Approximate values from a learned model for possibly hypothetical materials.

ML-r²SCAN with HSE06 band edges run on monoclinic lithium orthotantalate (space group P2/c), Ta_{i} defect, in the growth that favours it most (remark: further charges may be stable) finished: formation energy with Fermi level in mid gap = -1.1 eV
ML-r2SCAN meta-GGA run on Mg6Ga14As19Au2 (space group Pmn21) finished: energy of formation = -0.5 eV/atom
ML-HSE06 hybrid DFT run on Sr3Al2O5F2 (space group I4/mmm) finished: estimated band gap = 5.4 eV
ML-r²SCAN+rVV10 run on Al6Ge5(11-20) grown on cubic TaN(100) (remark: this method failed a lab check) finished: work of separation = 1.8 J/m²